Surrogate-model predictions

Calculations on LuPd(110) with a Ta$_2$Ni(110) overlayer with surrogate r2SCAN+rVV10 yield a work of separation W$_{sep}$ of 3.5 J m⁻².
Calculations on Fm-3m Au(100) on Fdd2 Sr3As4(010) with surrogate r2SCAN+rVV10 (remark: this method failed a lab check: work of separation) yield a work of separation W$_{sep}$ of 1.4 J m⁻².
Calculations on PdSe$_2$(001) with a Fe$_3$Si(110) overlayer with surrogate r2SCAN+rVV10 (remark: this method failed a lab check: work of separation) yield a work of separation W$_{sep}$ of 1.9 J m⁻².
Calculations on Mo$_3$Ga(100) with a Mo$_5$Si$_3$(100) overlayer with surrogate r2SCAN+rVV10 yield a work of separation W$_{sep}$ of 4.7 J m⁻².
With surrogate r2SCAN+rVV10, we obtain for P4/nmm LaOCl(001) on Pm-3m CsPbBr3(100) a work of separation W$_{sep}$ of 0.4 J m⁻².
With surrogate r2SCAN+rVV10, we obtain for Hf$_3$Al$_3$C$_5$(0001) with a HgPo(110) overlayer a work of separation W$_{sep}$ of 2.2 J m⁻².
Calculations on LaCd(110) with an In(110) overlayer with surrogate r2SCAN+rVV10 yield a work of separation W$_{sep}$ of 1.7 J m⁻².
With surrogate r2SCAN+rVV10, we obtain for Li$_2$ZrF$_6$(10$\bar{1}$0) with a BAs(100) overlayer a work of separation W$_{sep}$ of 0.5 J m⁻².